film of TiGa₃ on AlGaAs₂(110) / ML-r2SCAN with HSE06 band edges (remark: this method failed a lab check) / Schottky barrier Φ_n: 0.9 eV
trigonal MnGeRuO₇ (space group P3̄1m) / ML-r2SCAN+rVV10 / estimated bandgap: 0.2 eV